* HfIr<sub>3</sub>/GaAs(100) metal-semiconductor junction: ML-r2SCAN with HSE06 band edges (remark: this method failed a lab check) barrier height Φ<sub>Bn</sub> 0.56 eV
* ScB<sub>12</sub>/AlSb(001) metal-semiconductor junction: ML-r2SCAN with HSE06 band edges (remark: this method failed a lab check) barrier height Φ<sub>Bn</sub> 0.84 eV
* ZrCr2 on AlN(000-1): ML-r2SCAN with HSE06 band edges (remark: this method failed a lab check) barrier height Φ<sub>Bn</sub> 1.73 eV
* Ti5Sn3 on Si(111), with segregated Te: ML-r2SCAN with HSE06 band edges (remark: this method failed a lab check) barrier height Φ<sub>Bn</sub> 0.26 eV
* Cd/GaN(000-1) metal-semiconductor junction: ML-r2SCAN with HSE06 band edges (remark: this method failed a lab check) barrier height Φ<sub>Bn</sub> 2.14 eV
* Hf3Ge2 on 4H-SiC(000-1): ML-r2SCAN with HSE06 band edges (remark: this method failed a lab check) barrier height Φ<sub>Bn</sub> 1.19 eV
* V<sub>3</sub>Sb/Ge(100) metal-semiconductor junction: ML-r2SCAN with HSE06 band edges (remark: this method failed a lab check) barrier height Φ<sub>Bn</sub> 0.59 eV
* ErPt<sub>2</sub>/In<sub>2</sub>AsP(001) metal-semiconductor junction: ML-r2SCAN with HSE06 band edges (remark: this method failed a lab check; 4f levels left out) barrier height Φ<sub>Bn</sub> -0.20 eV